a-AlZrHfOx (Al:Zr:Hf = 47:46:7); ML-r²SCAN+rVV10 (remark: a learned potential made the glass); Young modulus 147 GPa
cobalt in titanium at 550 K; ML-DFT (r2SCAN); Gibbs energy of GB segregation -0.7 eV
ordered BeTe0.6Se0.4 (space group I-4m2), Li(Be) defect; ML-hybrid DFT (HSE06) (remark: further charges may be stable); (-/0) defect level above the top of the valence band 0.1 eV
Cu2CdGeTe2S2 (space group C2), Sb on Te's site; ML-r²SCAN with HSE06 band edges (remark: further charges may be stable); (-/0) defect level above the top of the valence band 0.3 eV
LiBiS2 (space group C2/c); ML-hybrid DFT (HSE06); electronic part of the relative permittivity (ε_el) 10
CPd2Al (221) surface (space group Fm-3m); ML-DFT (r2SCAN); work function 4.7 eV
Ca3WS6 (space group R-3), S vacancy; ML-r²SCAN with HSE06 band edges (remark: further charges may be stable); (0/+) defect level above the top of the valence band 1.8 eV
K3PS4 (space group Pnma), (101) surface; ML-r²SCAN+rVV10; ionization potential 4.4 eV
LaCrO4 (space group I41/amd); ML-r²SCAN+U; conduction-band effective mass 3 m_0
SrLa5Zn4 (space group P4/mmm); ML-DFT (r2SCAN); predicted energy gap 0.0 eV
C10H8N2O2S (space group P-1), 300 K; ML-DFT (r2SCAN); κ_lat without phonon-isotope scattering 1.7 W m⁻¹ K⁻¹
Sc4NiAu3 (110) surface (space group P4/mmm); ML-RPBE; OH adsorption energy using the revised PBE functional of Hammer, Hansen and Nørskov -1.8 eV
Zn2MoO4(TeO3) (space group P21), Co(Zn) defect; ML-r²SCAN with HSE06 band edges (remark: further charges may be stable); (0/+) defect level above the top of the valence band 1.7 eV
Be9Zn6Si5O25 (space group P-1); ML-hybrid DFT (HSE06); predicted energy gap 6.0 eV
Rb2GdYO4 (space group C2); ML-hybrid DFT (HSE06); electronic part of the relative permittivity (ε_el) 3.4
Ti2Ir2BiAs (space group Pm), Se(As) defect; ML-hybrid DFT (HSE06) (remark: further charges may be stable); (-/0) defect level above the top of the valence band 1.3 eV
Nb4V8Sb3P (space group P4/nmm); ML-DFT (r2SCAN); ρ(300 K) 75 uOhm cm
amorphous Fe62Ta29Hf9 oxide; ML-DFT (r2SCAN) (remark: a learned potential made the glass); static k value 17
PdAs2S4 (space group R-3m); ML-r²SCAN+rVV10; G 22 GPa
BPMoBa4 (space group Imma); ML-r²SCAN+U; G 8 GPa
BeSiAsP (space group I212121), B(Si) defect, growth conditions giving the lowest defect formation energy; ML-r²SCAN with HSE06 band edges (remark: further charges may be stable); formation energy with the Fermi level at midgap 0.9 eV
Ba6VCr3In4N10 (0001) surface (space group P3m1); ML-DFT (r2SCAN); work function 2.7 eV
RbRaAs (space group P63/mmc); ML-r²SCAN+rVV10; conduction-band effective mass 0.17 m_0
Pm3Ni10As6Pt10 (space group P2); ML-DFT (r2SCAN); enthalpy of formation -0.6 eV atom⁻¹
Rb2Hg3Se2S2 (111) surface (space group Pbcn); ML-DFT (r2SCAN); ionization potential 4.8 eV
Ag13Zn2 (2-10) surface (space group P-1); ML-r²SCAN+rVV10; work function 4.6 eV
KGaO2 (space group Pbca), temperature: 300; ML-r²SCAN+rVV10; average lattice thermal conductivity κ_L at room temperature without isotope scattering (Boltzmann transport equation, r2SCAN) 1.2 W m⁻¹ K⁻¹
C2/c BiO2(111) on Pa-3 RuS2(100); ML-r²SCAN+rVV10 with HSE06 band edges; VBO (BiO2 − RuS2) -0.9 eV
ScC3Bi4 (space group R3m), Sc interstitial migration, path: the easiest; ML-r²SCAN on a learned potential's paths; E_mig 1.1 eV
Cs4PbO4 (space group P21/c); ML-r²SCAN+rVV10; conduction-band effective mass 0.5 m_0
AgSO4 (space group P-1); ML-DFT (r2SCAN); G 16 GPa
KNa2Li6Cu3S6 (space group P1); ML-r²SCAN+rVV10 (remark: without LO-TO splitting); ω_max(Γ) 456 1/cm